ML estimates for known or invented materials.

With ML-r2SCAN+D3, we obtain for a-As₆₆Te₁₀Se₂₄ (remark: a learned potential made the glass) a predicted band gap Eg excluding band-tail states of 1.3 eV.

Calculations on the point defect C_O in PdLi₂O₂ [No. 71] with ML-r2SCAN with HSE06 band edges (remark: further charges may be stable) yield an acceptor ionization energy (0/-) of 2.3 eV.

With ML-RPBE, we obtain for the (1 1 1) surface plane of InRh [No. 198] a N adsorption energy (RPBE) of 0.7 eV.

Calculations on C₂₆H₃₂Cl₄In₄O₂Pt [No. 2] with ML-r2SCAN+rVV10 yield an effective mass of a hole (m*h) of 12 m0.